Rough figures, taken from calculations and perturbed at random

- rhombohedral perovskite lanthanum aluminate, complex of a strontium dopant on a lanthanum site and an oxygen vacancy defect: approximate DFT-HSE06 binding energy (positive if they attract) (Sr_La(-1) + v_O(0) → Sr_La–v_O(-1)) -0.23 eV
- hafnium oxide (Pca21), complex of a carbon dopant on an oxygen site and a tantalum dopant on a hafnium site: approximate DFT-HSE06 (remark: some electrons of C_O–Ta_Hf(-5) may be the host's own; C_O–Ta_Hf(-5) may not be converged; some electrons of Ta_Hf(-3) may be the host's own) binding energy (positive if they attract) (C_O(-2) + Ta_Hf(-3) → C_O–Ta_Hf(-5)) -0.48 eV
- cubic yttrium oxide (Ia-3), complex of an aluminum dopant on an yttrium site and an oxygen vacancy defect: approximate DFT-HSE06 binding energy (positive if they attract) (Al_Y(0) + v_O(0) → Al_Y–v_O(0)) 0.21 eV
- fluorite ceria, complex of a scandium dopant on a cerium site and an oxygen vacancy defect: approximate DFT-HSE06 binding energy (positive if they attract) (Sc_Ce(-1) + v_O(+2) → Sc_Ce–v_O(+1)) 0.81 eV
- zinc-blende boron arsenide, complex of a silicon dopant on an arsenic site and an arsenic vacancy defect: approximate DFT-HSE06 (remark: Si_As–v_As(-2) can rearrange into a lower defect; v_As(-1) can rearrange into a lower defect) binding energy (positive if they attract) (Si_As(-1) + v_As(-1) → Si_As–v_As(-2)) -0.06 eV
- alpha-quartz SiO2 (P3221), B on Si's site next to B on Si's site: approximate DFT-HSE06 binding energy (positive if they attract) (Fermi level at mid-gap) -1.06 eV
- m-zirconia, complex of an yttrium dopant on a zirconium site and an oxygen vacancy defect: approximate DFT-HSE06 binding energy (positive if they attract) (Y_Zr(-1) + v_O(+1) → Y_Zr–v_O(0)) 0.39 eV
- silicon, complex of substitutional nitrogen and a carbon interstitial: approximate DFT-HSE06 binding energy (positive if they attract) (between neutral defects) 3.01 eV
- 2H-tungsten diselenide (P63/mmc), complex of a niobium dopant on a tungsten site and a tungsten vacancy defect: approximate DFT-HSE06 binding energy (positive if they attract) (Nb_W(-1) + v_W(-1) → Nb_W–v_W(-2)) -0.26 eV
- alpha-tin monoxide, complex of an oxygen vacancy defect and an oxygen vacancy defect: approximate DFT-HSE06 binding energy (positive if they attract) (v_O(0) + v_O(0) → v_O–v_O(0)) 0.47 eV
- ordered Hf0.5Zr0.5O2 (Pc), complex of a nitrogen dopant on an oxygen site and an yttrium dopant on a hafnium site, an ordered alloy: approximate DFT-HSE06 binding energy (positive if they attract) (N_O(+4) + Y_Hf(-1) → N_O–Y_Hf(+3)) 1.15 eV
- gallium antimonide, complex of a beryllium dopant on a gallium site and a gallium-on-antimony antisite: approximate DFT-HSE06 binding energy (positive if they attract) (Fermi level at mid-gap) -0.27 eV